- ZnHg3Te2S2 (C222), Hg on Zn's site, in the growth that favours it most: ML-r2SCAN with HSE06 band edges (remark: further charges may be stable) formation energy with Fermi level in mid gap 0.02 eV